Rough figures, taken from calculations and perturbed at random

formula  symmetry  system  functional  remark  result
zinc-blende InP  -  nearest-neighbour pair of the Zn-on-In substitution and a vacancy on the P sublattice  approximate HSE06  -  binding energy evaluated at the conduction band's bottom 0.29 eV
wurtzite ZnO  P63mc  complex of substitutional S on the O sublattice and a vacancy on the Zn site  approximate HSE06  S_O–v_Zn(+4) can rearrange into a lower defect; S_O–v_Zn(+4) may not be converged; S_O–v_Zn can rearrange into a lower defect; the host may rearrange around S_O(+2)  binding energy (positive if they attract) (S_O(+2) + v_Zn(+1) + h⁺ → S_O–v_Zn(+4)) 5.34 eV